# Neural-network predictions for known or invented materials (not simulated directly)

We ran ML-r²SCAN+U on Ni2In2Pu2Ba2O13 (space group P-1, no. 2) and found that its predicted band gap is 1.23 eV.

We ran ML-r²SCAN+U on Mn2TaZrMg8O14 (space group Pnc2, no. 30) and found that its predicted band gap is 0.88 eV.

We ran ML-r2SCAN meta-GGA on N2Pt9Ag (space group P4/mmm, no. 123) and found that its predicted band gap is 0.00 eV.

When the yttrium zinc silicide Y4ZnSi3 (space group Imm2, no. 44) is calculated with ML-revTPSS, the predicted band gap is 0.00 eV.